Estimates only: a machine-learned model predicted what each named method would give, and no value below is a calculation or measurement. Some random noise has been added.

For the total binding energy (fully separated minus clustered, neutral charge states throughout) for a vacancy decorated with one As and two Al on adjacent substitutional sites in diamond-cubic Ge, the estimated HSE06 value is 2.8 eV.
As for a single GaV defect in diamond cubic Si (Fd-3m) with the platinum interstitial attached, the interstitial trapping energy (energy before capture minus energy after, neutral charge states throughout) with estimated HSE06 comes out at about 4.59 eV.
When the complex formed when a single platinum interstitial joins a monovacancy with four S substituted in its first shell in diamond cubic silicon (remark: all defects neutral) is treated with estimated HSE06, the interstitial-to-cluster binding energy is 1.2 eV.
The estimated HSE06 functional places the trapping energy (energy released when the neutral cluster binds one more neutral interstitial) for α-Ge containing one titanium atom in an interstitial position attached to a dopant-vacancy complex of composition Al4V at 2.13 eV.
